Learned estimates of DFT results for materials that may not exist (not first-principles results)

compound & space group & system & functional & result \\
\hline
Ti$_3$WN$_6$ & #10 & - & ML-r²SCAN & G 129 GPa \\
(101)-oriented Sc$_2$SeO$_6$ surface & #58 & from the bulk band edges & ML-r²SCAN & IP 7.30 eV \\
GdBiCr$_2$O$_6$ & #31 & - & ML-r²SCAN & hole effective mass m$_h$* 3.18 m₀ \\
NiAl(110) on BaO-terminated BaTiO$_3$(001) & - & - & ML-r2SCAN+rVV10 with HSE06 band edges & Schottky barrier to the conduction band 0.48 eV \\